{"formula": "Ca5MgSi2SbAs5", "sg": "Immm", "xc": "ML-r²SCAN", "electron effective mass m* [mₑ]": 0.41}
{"formula": "Be4CaLi4SrF16", "sg": "Pm, no. 6", "xc": "ML-r²SCAN", "electron effective mass m* [mₑ]": 0.67}
{"formula": "ordered Hg0.5Zn0.5Se", "sg": "Pmn2_1, no. 31", "xc": "ML-r2SCAN+rVV10", "electron effective mass m* [mₑ]": 0.062}
{"formula": "Mg3ZrS4 (magnesium zirconium sulfide)", "sg": "P6_3/mmc, no. 194", "xc": "ML-HSE06+SOC", "electron effective mass m* [mₑ]": 0.53}
{"formula": "C11H16Ta2O2S", "sg": "P2_1/m, no. 11", "xc": "ML-r2SCAN+rVV10", "electron effective mass m* [mₑ]": 6.6}
{"formula": "C7H5FN2S", "sg": "P2_1/c, no. 14", "xc": "ML-r2SCAN+rVV10", "electron effective mass m* [mₑ]": 5.1}
{"formula": "Na16Ge7SiO24", "sg": "P1", "xc": "ML-r2SCAN, without spin-orbit coupling, over all directions", "electron effective mass m* [mₑ]": 0.47}
{"formula": "Ba6OS5", "sg": "C2/m, no. 12", "xc": "ML-r2SCAN+rVV10", "electron effective mass m* [mₑ]": 0.51}